Estimates only: a machine-learned model predicted what each named method would give, and no value below is a calculation or measurement. Some random noise has been added.

In the ML-estimated r2SCAN description of PdAs2 on Si(001) with interstitial Mo at the interface (remark: an idealized interface), the interface segregation energy (referenced to the dopant inside the semiconductor, negative if the best interface site attracts it) is -1.47 eV.
For a system consisting of one Bi atom in place of a host Si atom in the interfacial region of LaRh2/SiGe(001) (remark: an idealized interface), the ML-estimated r2SCAN interface segregation energy is -1.8 eV.
In the case of a substitutional Sn atom at the HfNi2Si2 (relaxed from COD 1539240)/Si(111) interface (remark: an idealized interface), the dopant segregation energy (positive if the dopant prefers the semiconductor interior to every interface site) from ML-estimated r2SCAN is -0.2 eV.
For EuSi2 on Si(001) with an interstitial Ta atom at the interface (remark: an idealized interface), the segregation energy per atom (most stable interface position minus a position inside the semiconductor) expected from ML-estimated r2SCAN is -2.45 eV.
Our ML-estimated r2SCAN estimate of the interfacial dopant segregation energy for the Zr5Si3 (Mn5Si3 type)/Ge(110) interface with S on a host lattice site (remark: an idealized interface) is -3.3 eV.
In the ML-estimated r2SCAN description of H at an interstitial site at an interface site in the TaSi2/Ge(110) stack (remark: an idealized interface), the segregation energy (energy change on moving the dopant from inside the semiconductor to its most stable interface site) is about -1.65 eV.
Here the segregation energy for C substituting for Si at an interface site in the YTe (relaxed from COD 9008769)/Si(111) stack (remark: an idealized interface) is given by ML-estimated r2SCAN as -0.6 eV.
Turning to an extra N atom between lattice sites where V5Si3 meets SiGe(110) (remark: an idealized interface), the ML-estimated r2SCAN solute segregation energy (energy with the dopant at its preferred interface site less that with it in the semiconductor) amounts to -2.0 eV.
